Ba0.5Ca0.5Hf0.25Sn0.75O3/KNbO3 interface, coherently strained to (001)-oriented BaTiO3
functional: an ML model of a dielectric-dependent hybrid with spin–orbit coupling
remark: this method failed a lab check
conduction band discontinuity ΔEc (positive if higher in KNbO3): -1.75 eV